formula & space group & system & method & defect formation enthalpy ΔH$_{f}$ [eV] \\
\hline
AgNbO$_{7}$Se$_{2}$ & Cmcm, no. 63 & neutral silver-site vacancy, Ag-rich limit & ML-r²SCAN+rVV10 & 1.02 \\